Estimates for ideal, clean interfaces

Compound  Functional  Remark  Ideal work of separation [J/m²]
cubic HfN(100) grown on orthorhombic Y$_3$TaO$_7$(010)  ML-r2SCAN+rVV10  this method failed a lab check: work of separation  1.32
B2 TbMg(111) grown on hexagonal WC(10$\bar{1}$0)  ML-r2SCAN+rVV10  -  3.34
orthorhombic Nb$_3$B$_4$(001) grown on CrB-type NiB(010)  ML-r2SCAN+rVV10  -  4.26
orthorhombic LaFeO$_3$(100) grown on antiperovskite K$_3$OI(100)  ML-r2SCAN+rVV10  -  1.35